Crystal	Space group	Case	Theory	Remark	Result
PbPt<sub>35</sub>S<sub>36</sub>	P2<sub>1</sub>	-	ML-r2SCAN + spin-orbit coupling	-	conduction spin splitting coefficient α 0.1626 eV Å
a-(SiO<sub>2</sub>)<sub>0.592</sub>(Y<sub>2</sub>O<sub>3</sub>)<sub>0.218</sub>(B<sub>2</sub>O<sub>3</sub>)<sub>0.19</sub>	-	-	ML-r2SCAN with HSE06's shift	a learned potential made the glass; this method failed a lab check	refractive index at 633 nm 1.664
Rb<sub>2</sub>Se<sub>2</sub>	P-62m	silicon-for-selenium substitution	ML-r2SCAN+rVV10 with HSE06 band edges	further charges may be stable	transition level below conduction band (+1/0) 1.10 eV
Ga<sub>19</sub>BiTe<sub>4</sub>As<sub>24</sub>	P-62c	arsenic interstitial, at the chemical potential limit most favorable to the defect	ML-r2SCAN+rVV10 with HSE06 band edges	further charges may be stable	formation energy with Fermi level at valence band top (charge 0) 2.51 eV